ML estimates for materials that may not exist (not simulated directly):

According to ML-r²SCAN+rVV10, a-S$_{84}$Si$_7$In$_6$As$_3$ (remark: a learned potential made the glass) has a ΔE$_{form}$ of -0.15 eV/atom.